crystal & symmetry & functional & result \\
\hline
O5 S1 Sn1 & C2/c & ML-r2SCAN meta-GGA & elastic stiffness constant C$_{44}$ 33.6 GPa \\
Ce1 Cl4 F2 K2 & P6$_3$mc & ML-r2SCAN+rVV10 shifted to the HSE06 gap & absorption coefficient at 589 nm from direct transitions 0.0 per μm \\
Ca1 F6 Sn1 & R$\bar{3}$ & ML-r2SCAN shifted to the HSE06 gap & index of refraction n for 589 nm light 1.39 \\
Al1 F7 Ge1 & P2$_1$/m & ML-r2SCAN meta-GGA & electron density-of-states effective mass 0.68 m₀ \\